Surrogate-model predictions

crystal & space group & system & functional & remark & result \\
\hline
bixbyite In2O3 & - & complex of Be on the In site and a Si atom occupying an O site & ML-predicted HSE06 & - & binding energy in the neutral charge state 3.16 eV \\
monoclinic HfO2 & - & Mn on Hf's site next to Sc on Hf's site & surrogate HSE06 & shallow levels aren't counted & transition level above valence band (-1/-2) 2.09 eV \\
zinc-blende AlAs & - & In on the Al site paired with Ti on the Al site & ML-predicted HSE06 & - & fixed-charge binding energy for In_Al(0) + Ti_Al(0) → In_Al–Ti_Al(0) 0.06 eV \\
zinc-blende SiGe & F-43m & Ga_Si-Pt_Ge pair, an ordered alloy & estimated HSE06 & shallow levels aren't counted & ε(-1/-2) above the valence band maximum 1.05 eV \\